## amorphous Se61Ga29Zn10 oxide
ML-r²SCAN results
remark: a learned potential made the glass
εs: 9